Estimated by a model fitted to DFT

{"formula": "rutile SnO2", "sg": "P42/mnm", "case": "Ti on Sn's site next to Y on Sn's site", "xc": "surrogate HSE06", "remark": "shallow levels aren't counted", "Ec − ε(0/−) [eV]": 1.83}
{"formula": "α-Al2O3", "sg": "R-3c", "case": "P on O's site next to interstitial Li", "xc": "surrogate HSE06", "remark": "shallow levels aren't counted", "Ec − ε(4+/3+) [eV]": 6.57}
{"formula": "4H-silicon carbide", "case": "pair made of a Sc-on-Si substitution and a Sn-on-C substitution", "xc": "surrogate HSE06", "remark": "shallow levels aren't counted", "Ec − ε(4+/3+) [eV]": 3.14}
{"formula": "hexagonal lanthanum oxide", "sg": "P-3m1, No. 164", "case": "pair made of a Zn-on-La substitution and interstitial N", "xc": "ML-predicted HSE06", "remark": "shallow levels aren't counted", "Ec − ε(+/0) [eV]": 3.04}
{"formula": "baddeleyite-type hafnium oxide", "case": "pair made of a Fe-on-Hf substitution and a P-on-O substitution", "xc": "ML-estimated HSE06", "remark": "shallow levels aren't counted", "Ec − ε(7+/6+) [eV]": 5.67}
{"formula": "2H-tungsten diselenide", "case": "pair made of an O-on-Se substitution and a Zn-on-W substitution", "xc": "ML-estimated HSE06", "remark": "shallow levels aren't counted", "Ec − ε(−/2−) [eV]": 0.77}
{"formula": "ordered Hf0.5Zr0.5O2", "sg": "Pc, No. 7", "case": "pair made of a B-on-Zr substitution and a N-on-O substitution, modeled as an ordered alloy", "xc": "surrogate HSE06", "remark": "shallow levels aren't counted", "Ec − ε(+/2−) [eV]": 3.09}
{"formula": "β-Ga2O3", "sg": "C2/m", "case": "W on Ga's site next to interstitial O", "xc": "ML-predicted HSE06", "remark": "shallow levels aren't counted", "Ec − ε(3+/+) [eV]": 2.7}